BeTe(001) with a ZrRh3 overlayer / ML-r²SCAN / interfacial energy 0.44 J/m^2
CdZnTe2(001) with an ErSi overlayer / ML-r²SCAN / interfacial energy -0.12 J/m^2
CdZnTe2(110) with a SnP3 overlayer / ML-r²SCAN / interfacial energy 0.62 J/m^2
Si(110) with a ScB2 overlayer, with Be segregation / ML-r²SCAN / interfacial energy 1.13 J/m^2
ZnSe(110) with a PtIn2 overlayer / ML-r²SCAN / interfacial energy 0.91 J/m^2
Ga2AsP(001) with a WB2 overlayer / ML-r²SCAN / interfacial energy 1.76 J/m^2
Ga2AsSb(001) with an Au overlayer / ML-r²SCAN / interfacial energy 0.31 J/m^2
H-terminated diamond(110) with a ScSi overlayer / ML-r²SCAN / interfacial energy 0.57 J/m^2
Ge(110) with a GdB6 overlayer / ML-r²SCAN / interfacial energy 1.08 J/m^2
NbIr3 on InGaAs2(110) / ML-r²SCAN / interfacial energy 1.24 J/m^2
Si(111) with a CaBi2 overlayer, with S segregation / ML-r²SCAN / interfacial energy -0.20 J/m^2
TaRu on Ga2AsSb(001) / ML-r²SCAN / interfacial energy 0.48 J/m^2
Ti3Pt on Ga2AsP(001) / ML-r²SCAN / interfacial energy 0.00 J/m^2
O-terminated diamond(001) with an YZn3 overlayer / ML-r²SCAN / interfacial energy -4.21 J/m^2
GaN(0001) with a PdGa overlayer / ML-r²SCAN / interfacial energy 1.61 J/m^2
CdSe(0001) with a RhGa overlayer / ML-r²SCAN / interfacial energy 0.94 J/m^2